Within ML-PBEsol, NiGaSi in R-3m is found to have a bulk modulus of 142 GPa.

Within ML-r2SCAN, CoAu₂CuSe₄ in P-42m is found to have a bulk modulus of 60 GPa.

Within ML-r2SCAN, AgMg₆La₂ in C2/m is found to have a bulk modulus of 41.0 GPa.

La2Pt4Zn3Al in P-4m2 was studied in ML-r2SCAN, where its bulk modulus equals 121 GPa.